Calculated results with some random noise added

4H-SiC, Al in place of one Si atom paired with Be in place of one Si atom
functional: approximate HSE06
position of the -1/-2 level above the VBM: 0.91 eV

monoclinic ZrO2, complex of Ti substituting for Zr and the Ca_Zr substitutional defect at nearest-neighbour separation
functional: approximate HSE06
remark: the host may rearrange around Ca_Zr–Ti_Zr(0); the host may rearrange around Ca_Zr(0)
energy gain upon Ca_Zr(0) + Ti_Zr(0) → Ca_Zr–Ti_Zr(0): 0.77 eV

diamond cubic Si, nearest-neighbor pair of a H atom at an interstitial site and Au on the Si site
functional: approximate HSE06
binding energy of the complex formed via Au_Si(0) + H_i(-1) → Au_Si–H_i(-1): 1.74 eV

corundum (Al2O3), Ca on Al's site next to Ga on Al's site
functional: approximate HSE06
remark: some electrons of Ca_Al–Ga_Al(-3) may be the host's own
thermodynamic -1/-3 level above the valence band: 8.07 eV

α-GaN, O at a site normally held by N next to the F_N substitutional defect
functional: approximate HSE06
binding energy associated with F_N(+2) + O_N(+1) → F_N–O_N(+3): -1.32 eV

Hf0.5Zr0.5O2 in hafnia's polar orthorhombic form, with Hf and Zr in alternate (001) planes, Sc on Hf's site next to Ta on Hf's site
functional: approximate HSE06
remark: some electrons of Sc_Hf–Ta_Hf(-5) may be the host's own; some electrons of Ta_Hf(-4) may be the host's own
Fermi-level-dependent binding energy at the conduction band's bottom: -0.44 eV

InGaZnO4 [P2/m], Sn_In-F_i complex, an ordered alloy
functional: approximate HSE06
remark: Sn_In–F_i(0) is lower with its parts further apart; Sn_In–F_i can rearrange into a lower defect; F_i can rearrange into a lower defect
binding energy for all-neutral constituents: 2.3 eV

HfO2 [Pca21], Al substituting Hf and migrating via a Hf vacancy in charge state -5, polar orthorhombic
functional: approximate r2SCAN
remark: The guest and the vacancy have formal charges of one sign, so they may repel, and be kept together only by the definition
diffusion barrier (along [0 0 1]): 2.29 eV